compound  symmetry  system  method  formation energy of a pair of neighbouring anti-site defects [eV]
CaMgO₃  Pnma, no. 62  Ca–Mg antisite pair, charge: 0  ML-r2SCAN+U  1.71
Au₂Ge₃Sc₅V₅  P3m1, no. 156  Sc–Ge antisite pair, charge: 0  ML-r²SCAN  2.28
Ba2FeSi2Po2Ge2  P1  Ge and Si on each other's sites, charge: 0  ML-r2SCAN+rVV10  0.02
Bi2Mg4O9  P-3c1  Bi and Mg on each other's sites, charge: 0  ML-r²SCAN  2.33
Cr₆Ge₆La  Cmce, no. 64  Cr–Ge antisite pair, charge: 0  ML-r²SCAN  1.88
B₂PtRh₅Sc₂  P4/mbm, no. 127  Sc–Pt antisite pair, charge: 0  ML-r²SCAN  1.28
B₂CRe₂  P6₃/mmc, no. 194  B–Re antisite pair, charge: 0  ML-r²SCAN  7.61
B₄PtY  Pbam, no. 55  B–Pt antisite pair, charge: 0  ML-r²SCAN  2.34
RuAs2  Pnnm  Ru and As on each other's sites, charge: 0  ML-r²SCAN  4.67
Ba₂IrO₆Ti  I4/m, no. 87  Ir–Ti antisite pair, charge: 0  ML-r²SCAN  0.39
IrTa₃  Pm3̄n, no. 223  Ir–Ta antisite pair, charge: 0  ML-r²SCAN  1.96
AuGaPd₃  P1̄, no. 2  Pd–Au antisite pair, charge: 0  ML-r²SCAN  0.36
VTe2  P63/mmc  V and Te on each other's sites, charge: 0  ML-r2SCAN+rVV10  4.58
Cs2MgO2  Pbcn  Mg and Cs on each other's sites, charge: 0  ML-r²SCAN  2.54
MnRh  Pnma, no. 62  Rh–Mn antisite pair, charge: 0  ML-r²SCAN  0.79
CuFeO2F  P4/nmm  Cu and Fe on each other's sites, charge: 0  ML-r2SCAN+U  0.77
Ca₃MoO₅  P1̄, no. 2  Ca–Mo antisite pair, charge: 0  ML-r²SCAN  2.30
Se₃SnSr  P2, no. 3  Sr–Sn antisite pair, charge: 0  ML-r2SCAN+rVV10  2.19
Ag₄AlCa₅  P4/mmm, no. 123  Ag–Al antisite pair, charge: 0  ML-r²SCAN  -0.07
CaCuScSe₂Te  Cmcm, no. 63  Sc–Ca antisite pair, charge: 0  ML-r²SCAN  1.26
FeGeTe  P4/nmm, no. 129  Ge–Te antisite pair, charge: 0  ML-r²SCAN  1.31
AuGeY₂  Pmma, no. 51  Au–Ge antisite pair, charge: 0  ML-r²SCAN  0.11
CsRbSe  Pnma, no. 62  Cs–Rb antisite pair, charge: 0  ML-r2SCAN+rVV10  0.19
SrFeSi  P4/nmm  Fe and Si on each other's sites, charge: 0  ML-r²SCAN  2.90